Surrogate-model predictions

Calculations on Ir (001)/rock salt-structured NbC (110) with ML-r²SCAN+rVV10 (remark: this method has passed no lab check, and failed one on pairs that react) yield a work of separation of 5.44 J/m².

Calculations on Hf (0001)/B-terminated aluminium diboride-structured HfB₂ (0001) with ML-r²SCAN+rVV10 (remark: this method has passed no lab check, and failed one on pairs that react) yield a work of separation of 7.71 J/m².

With ML-r²SCAN+rVV10, we obtain for ZnIn₂Se₄ (100) with a V₃B₄ (001) overlayer (remark: this method failed a lab check: work of separation) a work of separation of 2.08 J/m².

Calculations on PaIr₃ (100) with a ScRh₃ (111) overlayer with ML-r²SCAN+rVV10 yield a work of separation of 4.43 J/m².

Calculations on Pa-3 PdAs2(100) on R-3m Y2C(0001) with ML-r²SCAN+rVV10 yield a work of separation of 2.99 J/m².

With ML-r²SCAN+rVV10, we obtain for NbP (001) with a ScSi (111) overlayer a work of separation of 3.47 J/m².

Calculations on MgCu₂ (110) with a W₂C (010) overlayer with ML-r²SCAN+rVV10 yield a work of separation of 3.83 J/m².

With ML-r²SCAN+rVV10, we obtain for CuZn(110) on HfO2(100) (polar orthorhombic hafnia structure) (remark: this method failed a lab check: a work of adhesion's change between two substrates) a work of separation of 0.96 J/m².